A fitted model's guesses (not first-principles results).

- ScCrTe3I8 in F222: ML-r2SCAN+rVV10 effective mass of electrons 2.32 m_0
- PtCd2S3 in Cc, Nd(Pt): ML-r2SCAN+rVV10 with HSE06 band edges (remark: further charges may be stable; 4f levels left out) transition level ε(+/0) measured from the VBM 1.39 eV
- LiAcMo2O8 in P2/c: ML-DFT-r2SCAN effective mass of holes 3.7 m_0
- MgW7Se8O7 in P63mc, Ho on W's site, in the growth that favours it most: ML-r2SCAN+rVV10 with HSE06 band edges (remark: further charges may be stable) defect formation enthalpy with the Fermi energy at midgap 3.33 eV
- Ba2Ni2CaF10 in C2/m: ML-r2SCAN+U effective mass of electrons 21.5 m_0
- Ra4Ag2BrClO4 in P21: ML-DFT-HSE06 predicted Eg 3.05 eV
- RuInGa2 (001) in P-421m, from the bulk band edges: ML-DFT-HSE06 ionisation energy 4.36 eV
- NaTbSc3CuO8 in P-1: ML-DFT-r2SCAN high-frequency relative permittivity 5.19